At the ML-r2SCAN+rVV10 level, an As(01-12) contact to ML GaTe shows a unrelaxed work of separation of 0.28 J/m². At the ML-r2SCAN+rVV10 level, a Td-WTe2 contact to ML WSSe (Se side down) shows a unrelaxed work of separation of 0.27 J/m². According to ML-r2SCAN+rVV10, monolayer PdSe2 on HfN(100) has a unrelaxed work of separation of 3.71 J/m². At the ML-r2SCAN+rVV10 level, a Ga(010) contact to ML α-In2Se3 (tetrahedral In down) shows a unrelaxed work of separation of 0.47 J/m².